Neural-network predictions for known or invented materials (not calculations)

Crystal; Space group; Case; Theory; Result
CuZn (110) on top of Si-terminated La₂SiO₅ (010); -; -; ML-r²SCAN+rVV10 with HSE06 band edges; Schottky barrier Φ_n 2.3 eV
a-Si₀.₈Al₀.₁₆Sr₀.₀₄OxNy (N/(N+O) = 0.1); -; -; an ML model of a learned potential; mass density ρ_m 2.5 g/cm^3
C₇H₈Cl₂Pt; #15; (2 0 -1) surface; ML-r²SCAN+rVV10; ionization potential 5.7 eV
Pd₆FeSb; #225; (1 1 1) surface; ML-r2SCAN; energy of oxygen adsorption with the regularized-restored SCAN (r²SCAN) functional 0.5 eV